Estimated by a model fitted to DFT

{"formula": "cubic LaPt2(110) with a cubic Mo(100) overlayer", "xc": "ML-estimated r2SCAN+rVV10", "W_sep [J/m²]": 3.61}
{"formula": "cubic PtP2(100) with a TaN(10-10) (P-6m2) overlayer", "xc": "ML-estimated r2SCAN+rVV10", "remark": "this method failed a lab check: work of separation", "W_sep [J/m²]": 1.37}
{"formula": "hexagonal Lu(10-11) with a cubic Nb(110) overlayer", "xc": "ML-estimated r2SCAN+rVV10", "W_sep [J/m²]": 3.3}
{"formula": "cubic K2SnCl6(110) with a cubic AlP(110) overlayer", "xc": "ML-estimated r2SCAN+rVV10", "W_sep [J/m²]": 0.36}
{"formula": "I4/mcm TiSb2(110) on Fddd Ag2SeO4(111)", "xc": "ML-estimated r2SCAN+rVV10", "remark": "this method failed a lab check: work of separation", "W_sep [J/m²]": 1.36}
{"formula": "orthorhombic Pd3Te2(110) with an orthorhombic Ir2Si(001) overlayer", "xc": "ML-estimated r2SCAN+rVV10", "W_sep [J/m²]": 2.4}
{"formula": "hexagonal NiSb(0001) with a hexagonal C(0001) overlayer", "xc": "ML-estimated r2SCAN+rVV10", "W_sep [J/m²]": 1.21}
{"formula": "cubic Lu2O3(110) with a monoclinic HfS3(001) overlayer", "xc": "ML-estimated r2SCAN+rVV10", "W_sep [J/m²]": 0.6}
{"formula": "hexagonal Ru(10-11) with a cubic HoRh(111) overlayer", "xc": "ML-estimated r2SCAN+rVV10", "W_sep [J/m²]": 4.01}
{"formula": "cubic InP(100) with a cubic Ag3PO4(100) overlayer", "xc": "ML-estimated r2SCAN+rVV10", "W_sep [J/m²]": 1.44}
{"formula": "Pm-3m CoAl(110) on Pm-3m ZrRu(100)", "xc": "ML-estimated r2SCAN+rVV10", "W_sep [J/m²]": 4.07}
{"formula": "tetragonal Hf5Te4(110) with a cubic V(100) overlayer", "xc": "ML-estimated r2SCAN+rVV10", "W_sep [J/m²]": 2.09}
{"formula": "hexagonal Ta5N6(0001) with a cubic VIr3(100) overlayer", "xc": "ML-estimated r2SCAN+rVV10", "W_sep [J/m²]": 3.5}
{"formula": "rhombohedral RbLaS2(10-11) with a cubic ScRh3(110) overlayer", "xc": "ML-estimated r2SCAN+rVV10", "remark": "this method failed a lab check: work of separation", "W_sep [J/m²]": 1.22}
{"formula": "Co(0001) on top of Mo5Si3(101)", "xc": "ML-estimated r2SCAN+rVV10", "remark": "this method has passed no lab check, and failed one on pairs that react", "W_sep [J/m²]": 4.1}
{"formula": "Fm-3m Na2S(111) on Fm-3m ZrO2(111)", "xc": "ML-estimated r2SCAN+rVV10", "W_sep [J/m²]": 0.33}
{"formula": "Na(110) on SiC(10−10) (4H structure)", "xc": "ML-estimated r2SCAN+rVV10", "remark": "this method failed its lab check", "W_sep [J/m²]": 1.62}
{"formula": "I41md TaP(103) on Pm-3m AuZn(110)", "xc": "ML-estimated r2SCAN+rVV10", "W_sep [J/m²]": 1.76}
{"formula": "tetragonal MnIr(110) with a monoclinic TaSb2(20-1) overlayer", "xc": "ML-estimated r2SCAN+rVV10", "W_sep [J/m²]": 2.79}
{"formula": "Fd-3m PrPt2(110) on P4/mbm V3B2(100)", "xc": "ML-estimated r2SCAN+rVV10", "W_sep [J/m²]": 4.15}
{"formula": "Im-3m Nb(110) on I41/amd LuVO4(110)", "xc": "ML-estimated r2SCAN+rVV10", "remark": "this method failed a lab check: work of separation", "W_sep [J/m²]": 1.97}
{"formula": "Fm-3m BaF2(111) on Pnma SrH2(001)", "xc": "ML-estimated r2SCAN+rVV10", "W_sep [J/m²]": 0.54}
{"formula": "Sn(100) on Al-ended Ti2AlC(0001) (211 MAX structure)", "xc": "ML-estimated r2SCAN+rVV10", "remark": "this method has passed no lab check, and failed one on pairs that react", "W_sep [J/m²]": 1.51}
{"formula": "R-3m Ti5Al2C3(0001) on Fm-3m SrO(100)", "xc": "ML-estimated r2SCAN+rVV10", "remark": "this method failed a lab check: work of separation", "W_sep [J/m²]": 0.86}